Machine-learning estimates, not calculations

{"compound": "Hf0.5Zr0.5O2 in hafnia's polar orthorhombic form, with Hf and Zr in alternate (001) planes", "system": "substitutional S on the O sublattice next to a F atom at an interstitial site", "method": "ML-HSE06", "remark": "shallow levels aren't counted", "-1/-3 charge-state transition energy above the VBM [eV]": 5.52}
{"compound": "4H-SiC", "system": "nearest-neighbour configuration of the In-on-C substitution and Cu at an interstitial site", "method": "ML-predicted HSE06", "remark": "shallow levels aren't counted", "+1/0 level, VBM-referenced [eV]": 1.14}